Machine-learning estimates, not calculations

When a C atom at an interstitial site beside Zn replacing an In atom in bixbyite In2O3 is calculated with ML-predicted HSE06 (remark: shallow levels aren't counted), the transition level above valence band (+3/+1) is 2.34 eV.
When substitutional Ta on the Si site next to Al at a site normally held by Si in beta-Si3N4 is calculated with estimated HSE06 (remark: shallow levels aren't counted), the thermodynamic charge transition level (-1/-2) from the valence band is 5.08 eV.
We ran ML-predicted HSE06 on C substituting for F paired with the La_Ca substitutional defect at nearest-neighbour distance in CaF2 [Fm-3m] and found that its stabilization energy of the pair in C_F(+1) + La_Ca(+1) → C_F–La_Ca(+2) is -0.07 eV.
We ran estimated HSE06 on the Mg_Hf-W_Hf pair in HfO2 [Pca21] (remark: shallow levels aren't counted) and found that its transition level above valence band (-3/-5) is 5.45 eV.
When B on Ge's site next to interstitial Cu in germanium is calculated with estimated HSE06, the complex binding energy for total charge 0 is 0.39 eV.
We ran estimated HSE06 on interstitial Be next to interstitial H in monoclinic ZrO2 and found that its E_B (neutral) is 1.81 eV.
When Ba on Ti's site next to Ga on Ti's site in rutile TiO2 [P42/mnm] is calculated with ML-estimated HSE06, the complex binding energy, Ba_Ti(+1) + Ga_Ti(-1) → Ba_Ti–Ga_Ti(0) is 0.71 eV.
When the +3 state of N in interstitial configuration in GeO2 [P42/mnm] (rutile) is calculated with estimated r2SCAN, the migration barrier is 1.19 eV.